Estimated by a model fitted to DFT

According to ML-estimated DFT-r2SCAN, Mn migration by the vacancy mechanism in SiC in P63mc (4H, on C's site, paired with a vacancy of C, charge -2) has a migration barrier of 3.95 eV. At the ML-estimated DFT-HSE06 level, interstitial copper paired with interstitial sodium in silicon shows a pair binding energy (> 0 is attractive) for Cu_i^{0} + Na_i^{+} -> (Cu_i-Na_i)^{+} of 0.18 eV. According to ML-DFT-HSE06, fluorine substituting for oxygen paired with indium substituting for aluminum in corundum (alumina) (remark: shallow levels aren't counted) has a (-/3-) transition level above the valence band of 7.68 eV. At the surrogate DFT-HSE06 level, Sc on Zr's site next to Se on O's site in monoclinic ZrO2 in P21/c shows a pair binding energy (> 0 is attractive) for neutral defects of 1.47 eV. According to estimated DFT-HSE06, P on Hf's site next to Re on Hf's site in monoclinic HfO2 in P21/c has a pair binding energy (> 0 is attractive) for P_Hf^{3-} + Re_Hf^{-} -> (P_Hf-Re_Hf)^{4-} of 0.22 eV. According to ML-DFT-HSE06, rhenium substituting for hafnium paired with titanium substituting for zirconium in HZO in Pc (alloy in an ordered configuration) has a pair binding energy (> 0 is attractive) for neutral defects of 0.22 eV. At the ML-predicted DFT-HSE06 level, carbon substituting for aluminum paired with calcium substituting for aluminum in aluminum nitride shows a pair binding energy (> 0 is attractive) for C_Al^{+} + Ca_Al^{+} -> (C_Al-Ca_Al)^{2+} of 0.98 eV. At the estimated DFT-HSE06 level, interstitial chlorine paired with interstitial copper in gallium nitride shows a pair binding energy (> 0 is attractive) for Cl_i^{-} + Cu_i^{+} -> (Cl_i-Cu_i)^{0} of 1.06 eV. At the ML-predicted DFT-HSE06 level, iodine substituting for oxygen paired with interstitial lithium in zinc oxide shows a pair binding energy (> 0 is attractive) for E_F at the CBM of -0.27 eV. At the ML-predicted DFT-HSE06 level, Ga on Si's site next to Zn on Si's site in α-quartz SiO2 in P3221 (remark: shallow levels aren't counted) shows a (+/0) donor level above the valence band of 0.39 eV. According to ML-DFT-HSE06, silver substituting for zinc paired with aluminum substituting for zinc in IGZO in P2/m (alloy in an ordered configuration) (remark: shallow levels aren't counted) has a (+/0) donor level above the valence band of 0.64 eV. According to ML-DFT-HSE06, B on Hf's site next to P on Si's site in HfSiO4 in I41/amd (remark: shallow levels aren't counted) has a (0/2-) transition level above the valence band of 5.63 eV. According to ML-DFT-HSE06, Cl on O's site next to Li on Ga's site in β-Ga2O3 in C2/m (remark: shallow levels aren't counted) has a (0/-) acceptor level above the valence band of 1.33 eV. At the surrogate DFT-HSE06 level, scandium substituting for tin paired with interstitial carbon in tetragonal rutile tin dioxide (remark: shallow levels aren't counted) shows a (3+/+) transition level above the valence band of 2.45 eV. According to ML-predicted DFT-HSE06, an indium substitutional paired with a magnesium substitutional in carbon in Fd-3m has a pair binding energy (> 0 is attractive) for In_C^{+} + Mg_C^{+} -> (In_C-Mg_C)^{2+} of 6.11 eV. At the surrogate DFT-HSE06 level, copper substituting for titanium paired with phosphorus substituting for oxygen in rutile (titanium dioxide) shows a pair binding energy (> 0 is attractive) for Cu_Ti^{2-} + P_O^{5+} -> (Cu_Ti-P_O)^{3+} of 2.01 eV.